Estimates for ideal, clean interfaces

| Compound | Method | Remark | Result |
|---|---|---|---|
| antimony(0001) on SnO2-terminated barium stannate (001) | ML-r²SCAN+rVV10 | this method failed a lab check: a work of adhesion's change between two substrates | reversible work per unit area to separate the interface into two free surfaces 0.61 J/m2 |
| B1 thorium monoselenide (100)/cubic titanium carbide (100) stack | ML-r²SCAN+rVV10 | - | work per unit area to separate the interface into two free surfaces 1.67 J/m2 |
| tetragonal yttrium disilicide (001)/B2 PrCd(111) stack | ML-r²SCAN+rVV10 | - | work per unit area to separate the interface into two free surfaces 2.22 J/m2 |
| orthorhombic calcium sulfate (001)/trigonal SrZn₂P₂(0001) stack | ML-r²SCAN+rVV10 | - | work per unit area to separate the interface into two free surfaces 0.37 J/m2 |
| Rh(111) on Li3PO4(010) (lithiophosphate structure) | ML-r²SCAN+rVV10 | this method failed a lab check: a work of adhesion's change between two substrates | reversible work per unit area to separate the interface into two free surfaces 0.8 J/m2 |
| D019 trititanium aluminide (0001)/cubic carbon(111) stack | ML-r²SCAN+rVV10 | this method failed a lab check: work of separation | work per unit area to separate the interface into two free surfaces 6.09 J/m2 |
| hexagonal dihafnium sulfide (101̄2)/cubic titanium nitride (100) stack | ML-r²SCAN+rVV10 | - | work per unit area to separate the interface into two free surfaces 2.19 J/m2 |
| hexagonal ruthenium(101̄0)/rhombohedral nickel carbide (101̄4) stack | ML-r²SCAN+rVV10 | - | work per unit area to separate the interface into two free surfaces 4.5 J/m2 |
| hexagonal palladium monotelluride (101̄0)/tetragonal copper gallium sulfide (101) stack | ML-r²SCAN+rVV10 | this method failed a lab check: work of separation | work per unit area to separate the interface into two free surfaces 0.62 J/m2 |
| hexagonal dysprosium(101̄0)/monoclinic neodymium diselenide (100) stack | ML-r²SCAN+rVV10 | this method failed a lab check: work of separation | work per unit area to separate the interface into two free surfaces 1.77 J/m2 |
| CsCl-type YAg(100)/cubic Laves phase MgCu₂(100) stack | ML-r²SCAN+rVV10 | - | work per unit area to separate the interface into two free surfaces 2.82 J/m2 |
| CuAu(101) on Si-terminated ruthenium monosilicide (111) | ML-r²SCAN+rVV10 | this method has passed no lab check, and failed one on pairs that react | reversible work per unit area to separate the interface into two free surfaces 2.74 J/m2 |